Formula  Symmetry  Method  Result
C12H14Br2I4N2Ge  P2_1/c, monoclinic  ML-r²SCAN+rVV10  elastic stiffness constant C13 8 GPa
Ca3ZnGa2Pt6  Pm  ML-r²SCAN  unscreened Drude plasma frequency ħω_p 4.06 eV
Rb8O3Cl2  C2/m, monoclinic  ML-r²SCAN+rVV10 shifted to the HSE06 gap  ideal solar conversion efficiency of a 0.5 micron thick PV cell without phonon-assisted absorption 14.5 %
YP2Ge2  I4/mmm  ML-r²SCAN  ε2^inter(2 eV) 14.8